Surrogate-model predictions

Q: What does ML-estimated HSE06 give for the Ta-Lu pair (TaZn–LuZn) in zincite (zinc monoxide)?
A: The binding energy (Lu_Zn⁺ + Ta_Zn³⁺ → (Lu_Zn–Ta_Zn)⁴⁺, energy cost of separating the pair) is -1.27 eV.

Q: What does estimated HSE06 give for the Cl-Mg pair (Clᵢ–Mg_Al) in wurtzite aluminium nitride (P6₃mc, no. 186)?
A: The binding energy (Mg_Al⁻ + Clᵢ⁺ → (Mg_Al–Clᵢ)⁰, energy cost of separating the pair) is 1.12 eV.

Q: What does estimated HSE06 give for the Cr-P pair (Crᵢ–P_C) in 4H-carborundum?
A: The binding energy (P_C⁺ + Crᵢ⁺ → (P_C–Crᵢ)²⁺, energy cost of separating the pair) is -0.42 eV.

Q: What does ML-estimated HSE06 give for the Co-vacancy pair (Coᵢ–V_Si) in elemental silicon-I?
A: The binding energy (V_Si²⁻ + Coᵢ⁰ → (V_Si–Coᵢ)²⁻, energy cost of separating the pair) is 2.01 eV.

Q: What does ML-HSE06 give for Cl on O's site next to Mo on Ga's site in β-Ga2O3 (C2/m)?
A: The binding energy (Cl_O⁺ + Mo_Ga²⁺ → (Cl_O–Mo_Ga)³⁺, energy cost of separating the pair) is -1.03 eV.

Q: What does surrogate HSE06 give for B on Si's site next to Na on Hf's site in HfSiO4 (I41/amd)?
A: The binding energy (B_Si⁰ + Na_Hf⁰ → (B_Si–Na_Hf)⁰, energy cost of separating the pair) is 1.32 eV.

Task: estimate the surrogate HSE06 result for the Fe-Be pair (Feᵢ–Beᵢ) in c-diindium trioxide.
Answer: binding energy (Beᵢ²⁺ + Feᵢ⁰ → (Beᵢ–Feᵢ)²⁺, energy cost of separating the pair) 0.26 eV

Q: What does ML-predicted HSE06 give for Ag on Ga's site next to B on Ga's site in zinc-blende GaAs (F-43m)?
A: The binding energy (Ag_Ga²⁻ + B_Ga⁰ → (Ag_Ga–B_Ga)²⁻, energy cost of separating the pair) is 0.11 eV.

Q: What does ML-HSE06 give for the Te-Nb pair (TeO–NbHf) in monoclinic hafnium(IV) oxide (P2₁/c, no. 14)?
A: The binding energy (Nb_Hf⁻ + Te_O⁻ → (Nb_Hf–Te_O)²⁻, energy cost of separating the pair) is 0.88 eV.

Q: What does ML-estimated HSE06 give for the In-Ga pair (InZr–GaZr) in monoclinic zirconium(IV) oxide?
A: The binding energy (EF = Ev + Eg/2, energy cost of separating the pair) is -0.02 eV.

Task: estimate the ML-predicted HSE06 result for C on Si's site next to I on N's site in beta-Si3N4 (P63/m).
Answer: binding energy (n-type limit, EF = Ec, energy cost of separating the pair) 2.79 eV

Task: estimate the ML-HSE06 result for the Zr-Ti pair (ZrGa–TiZn) in indium gallium zinc oxide (P2/m, no. 10) (alloy in an ordered configuration).
Answer: binding energy (neutral pair from neutral constituents, energy cost of separating the pair) -0.46 eV

Task: estimate the ML-predicted HSE06 result for C on Si's site next to interstitial Si in alpha-quartz SiO2 (P3221).
Answer: binding energy (C_Si⁰ + Siᵢ⁻ → (C_Si–Siᵢ)⁻, energy cost of separating the pair) 2.62 eV

Q: What does ML-HSE06 give for Li on Al's site next to interstitial Co in alpha-Al2O3 (R-3c)?
A: The binding energy (Li_Al⁰ + Coᵢ³⁺ → (Li_Al–Coᵢ)³⁺, energy cost of separating the pair) is 1.69 eV.

Task: estimate the surrogate HSE06 result for the Sr-Sr pair (SrB–SrB) in cubic boron monoarsenide (F4̄3m, no. 216).
Answer: binding energy (Sr_B⁰ + Sr_B⁰ → (Sr_B–Sr_B)⁰, energy cost of separating the pair) 0.8 eV

Task: estimate the surrogate HSE06 result for the Ni-Li pair (Niᵢ–Li_Ga) in wurtzite gallium mononitride.
Answer: binding energy (neutral pair from neutral constituents, energy cost of separating the pair) 4.27 eV

Q: What does surrogate HSE06 give for the C-Be pair (CO–BeLa) in hexagonal lanthanum sesquioxide?
A: The binding energy (neutral pair from neutral constituents, energy cost of separating the pair) is 3.61 eV.

Q: What does surrogate HSE06 give for the Ga-Ca pair (GaMo–CaMo) in molybdenite (moly disulfide) (P6₃/mmc, no. 194)?
A: The binding energy (n-type limit, EF = Ec, energy cost of separating the pair) is -1.29 eV.

Q: What does surrogate HSE06 give for N on P's site next to Ti on In's site in zinc-blende InP (F-43m)?
A: The binding energy (N_P⁰ + Ti_In⁺ → (N_P–Ti_In)⁺, energy cost of separating the pair) is -0.09 eV.

Task: estimate the estimated HSE06 result for the W-C pair (WGe–CO) in α-quartz germanium(IV) oxide.
Answer: binding energy (EF = Ev + Eg/2, energy cost of separating the pair) 1.96 eV

Task: estimate the ML-HSE06 result for the Ga-Ca pair (GaHf–CaHf) in ordered Hf₀.₅Zr₀.₅O₂ (Pc, no. 7) (alloy in an ordered configuration).
Answer: binding energy (neutral pair from neutral constituents, energy cost of separating the pair) 0.98 eV

Task: estimate the ML-estimated HSE06 result for the vacancy-Pd pair (VGe–PdGe) in zincblende Si₀.₅Ge₀.₅ (alloy in an ordered configuration).
Answer: binding energy (Pd_Ge⁰ + V_Ge⁰ → (Pd_Ge–V_Ge)⁰, energy cost of separating the pair) 1.04 eV

Q: What does ML-HSE06 give for the Ni-F pair (NiTi–FO) in anatase titanium(IV) oxide?
A: The binding energy (F_O⁺ + Ni_Ti²⁻ → (F_O–Ni_Ti)⁻, energy cost of separating the pair) is 0.43 eV.

Task: estimate the ML-predicted HSE06 result for the Zn-N pair (ZnGe–NGe) in diamond-cubic germanium (Fd3̄m, no. 227).
Answer: binding energy (neutral pair from neutral constituents, energy cost of separating the pair) 1.72 eV

Q: What does surrogate HSE06 give for the Hf-B pair (HfC–BC) in cubic diamond (carbon)?
A: The binding energy (B_C⁻ + Hf_C⁰ → (B_C–Hf_C)⁻, energy cost of separating the pair) is -1.16 eV.

Q: What does estimated HSE06 give for Cu on Ce's site next to Hf on Ce's site in ceria (CeO2) (Fm-3m)?
A: The binding energy (neutral pair from neutral constituents, energy cost of separating the pair) is 0.58 eV.

Task: estimate the ML-predicted HSE06 result for the Li-Si pair (Liᵢ–Si_Y) in cubic yttrium sesquioxide (Ia3̄, no. 206).
Answer: binding energy (neutral pair from neutral constituents, energy cost of separating the pair) 1.97 eV

Task: estimate the estimated HSE06 result for Be on Ca's site next to interstitial Co in CaF2 (Fm-3m).
Answer: binding energy (Be_Ca⁺ + Coᵢ²⁺ → (Be_Ca–Coᵢ)³⁺, energy cost of separating the pair) 1.12 eV

Q: What does ML-HSE06 give for Ge on B's site next to Mo on B's site in BN (F-43m)?
A: The binding energy (Ge_B⁺ + Mo_B⁻ → (Ge_B–Mo_B)⁰, energy cost of separating the pair) is 1.2 eV.

Q: What does ML-estimated HSE06 give for Si on Te's site next to Ta on Zn's site in ZnTe (F-43m)?
A: The binding energy (neutral pair from neutral constituents, energy cost of separating the pair) is 1.41 eV.